ML estimates for real and hypothetical materials (not simulated directly).

1. strontium hexafluorozirconate in C2/m, no. 12: ML-r²SCAN effective mass of holes 5.1 m₀
2. orthorhombic AgCu2PS4(110) deposited on zircon-type YVO4(100): ML-r2SCAN+rVV10 with HSE06 band edges VBO (AgCu2PS4 − YVO4) 3.00 eV
3. Ba2Ti3Zn in R-3m, no. 166: ML-r²SCAN bulk modulus 32.9 GPa
4. Lu3Sc3Bi4I6O12 in C2/m, no. 12: ML-r2SCAN+rVV10 effective mass of holes 0.94 m₀
5. amorphous tantalum zinc hafnium oxide (Zn/(Ta+Zn+Hf) = 0.22, Hf/(Ta+Zn+Hf) = 0.13): ML-r²SCAN (remark: a learned potential made the glass) static dielectric constant 18.4
6. amorphous silicon zinc tungsten gallium oxide (Zn/(Si+Zn+W+Ga) = 0.23, W/(Si+Zn+W+Ga) = 0.22, Ga/(Si+Zn+W+Ga) = 0.18): ML-r2SCAN+rVV10 (remark: a learned potential made the glass) E 53 GPa
7. AlSb/In0.4375Al0.0625Ga0.5As on InAs0.25P0.75(001): ML-HSE06+SOC (remark: this method failed a lab check) VBO (AlSb − In0.4375Al0.0625Ga0.5As) 0.36 eV
8. La2MgGa3Ta4 in P-4m2, no. 115: ML-r²SCAN plasma frequency ωp 2.88 eV
9. ZrSnAs4P4O24 in Cmcm, no. 63, neutral V(Sn), under tin-rich conditions: ML-r²SCAN defect formation energy 11.88 eV
10. V6PdSn in Pm-3, no. 200: ML-r²SCAN plasma frequency ωp 1.80 eV
11. scandium(III) telluride in Fddd, no. 70: ML-r²SCAN (remark: without LO-TO splitting) highest Γ-point phonon frequency 257 cm-1
12. amorphous Si-N-O (21 at.% N and 8 at.% O, balance Si, mass density 2.511 g cm⁻³): ML-r2SCAN+rVV10 (remark: a learned potential made the glass) E 138 GPa